Surrogate-model predictions

Task: estimate the ML-predicted HSE06 result for a nearest-neighbor Ca(Ga)–Na(Ga) pair in hexagonal gallium nitride.
Answer: E_bind (isolated defects minus complex) for (Ca(Ga)-Na(Ga))^{×} formed from Ca(Ga)^{×} + Na(Ga)^{×} 0.93 eV

Task: estimate the ML-estimated HSE06 result for a nearest-neighbor Be(i)–F(i) pair in 4H-silicon carbide.
Answer: E_bind (isolated defects minus complex) for Fermi level in the middle of the gap 1.9 eV

Q: What does estimated HSE06 give for Cl on O's site next to interstitial Mn in β-Ga2O3 (space group C2/m)?
A: The E_bind (isolated defects minus complex) for Fermi level in the middle of the gap is -1.03 eV.

Q: What does ML-estimated HSE06 give for a nearest-neighbor In(Al)–V(N) pair in wurtzite aluminum nitride?
A: The E_bind (isolated defects minus complex) for (In(Al)-V(N))^{••} formed from In(Al)^{×} + V(N)^{••} is 0.68 eV.